Estimated by a model fitted to DFT

ML-r²SCAN+rVV10 run on hexagonal PtSb(10-11) covered by cubic Au(111) finished: work of separation W_sep = 1.93 J m-2
ML-r²SCAN+rVV10 run on Re(0001) on rock salt-type MgO(001) (remark: this method failed a lab check: a work of adhesion's change between two substrates) finished: work of separation W_sep = 0.94 J m-2
ML-r²SCAN+rVV10 run on Pnnm Zr2Se(010) on Pmn21 Ag3PS4(010) (remark: this method failed a lab check: work of separation) finished: work of separation W_sep = 2.7 J m-2
ML-r²SCAN+rVV10 run on rhombohedral CaCO3(10-14) covered by cubic ThN(100) (remark: this method failed a lab check: work of separation) finished: work of separation W_sep = 1.02 J m-2